# Properties predicted by machine learning for possibly hypothetical materials

[ML-r²SCAN with HSE06 band edges] C12H10O12Pb3 [C2/c], vacancy on the C sublattice (VC) (remark: further charges may be stable): (0/-1) CTL above the VBM = 3.60 eV
[ML-DD-RSH-CAM] K3Ba2RaF9 [Amm2], vacancy on the F sublattice (VF) (remark: further charges may be stable): (0/-1) CTL above the VBM = 9.34 eV
[ML-HSE06] CaHf(SmO3)2 [R-3c], O vacancy (remark: further charges may be stable; 4f levels left out): (0/-1) CTL above the VBM = 5.38 eV
[ML-r²SCAN with HSE06 band edges] Si (silicon) [R-3m], Al at a substitutional site (AlSi) (remark: further charges may be stable): (0/-1) CTL above the VBM = 0.03 eV
[ML-HSE06] BaSr2AlO4F [I4/mcm], Co-on-Al substitution (CoAl) (remark: further charges may be stable): (0/-1) CTL above the VBM = 2.68 eV
[ML-HSE06] GeO2 (germania) [Pbcn], C-on-O substitution (CO) (remark: further charges may be stable): (0/-1) CTL above the VBM = 3.06 eV
[ML-DD-RSH-CAM] BaCaO2 [Pnma], Li-on-Ca substitution (LiCa) (remark: further charges may be stable): (0/-1) CTL above the VBM = 1.71 eV
[ML-HSE06] Ca2Ti3O8 [C2/m], Al on Ti's site (remark: further charges may be stable): (0/-1) CTL above the VBM = 0.90 eV
[ML-r²SCAN+rVV10 with HSE06 band edges] Li2Ge2S5 [Imm2], Cl-on-S substitution (ClS) (remark: further charges may be stable): (0/-1) CTL above the VBM = 1.63 eV
[ML-HSE06] SrMgB2O5 [P21/c], Hf on O's site (remark: further charges may be stable): (0/-1) CTL above the VBM = 4.90 eV
[ML-r²SCAN with HSE06 band edges] DyPdBi [F-43m], interstitial H (H_i) (remark: further charges may be stable; 4f levels left out): (0/-1) CTL above the VBM = 0.00 eV
[ML-r²SCAN with HSE06 band edges] Ti2FeNiBi2 [I-42d], antisite Fe on the Bi sublattice (FeBi) (remark: further charges may be stable): (0/-1) CTL above the VBM = 0.36 eV
[ML-DD-RSH-CAM] AlVO4 (aluminium vanadate) [I-4], Mg-on-Al substitution (Mg_Al) (remark: further charges may be stable): (0/-1) CTL above the VBM = 3.13 eV
[ML-HSE06] Cu2SiSeS2 [Imm2], N-on-S substitution (NS) (remark: further charges may be stable): (0/-1) CTL above the VBM = 0.27 eV
[ML-HSE06] TiV2O6 [P2_1/m], vacancy on the vanadium sublattice (v_V) (remark: further charges may be stable): (0/-1) CTL above the VBM = 1.14 eV
[ML-HSE06] ZnGa2MgN4 [I-42m], Ga vacancy (remark: further charges may be stable): (0/-1) CTL above the VBM = 1.59 eV